Surrogate-model predictions

When the Ta3B2(100) [P4/mbm]/Ti2GaC(10-10) [P63/mmc] interface is calculated with surrogate r2SCAN+rVV10, the work of separation is 3.28 J/m².

When the Fe2B(001) [I4/mcm]/MoP(10-10) [P-6m2] interface is calculated with surrogate r2SCAN+rVV10, the work of separation is 4.82 J/m².

We ran surrogate r2SCAN+rVV10 on the Ir4Si5(001) [P21/m]/CdAs2(100) [I4122] interface (remark: this method failed a lab check: work of separation) and found that its work of separation is 1.55 J/m².

When the HfSe3(001) [P21/m]/SrTiO3(100) [Pm-3m] interface is calculated with surrogate r2SCAN+rVV10, the work of separation is 0.43 J/m².